La4 Se7 Zn1 in Cm | ML-r2SCAN+rVV10 | atomisation energy per atom: 5.18 eV/atom
Ag5 Au1 Zn4 in C2/m | ML-r²SCAN | √⟨v_F²⟩: 11.4 ×10⁵ m/s
Fr$_2$O (francium oxide) in R$\bar{3}$m | ML-r2SCAN+rVV10 shifted to the HSE06 gap | direct contribution to the absorption coefficient at 589 nm: 0.1 per μm
SiAs2Se4 in Cm | ML-r²SCAN | ν: 0.264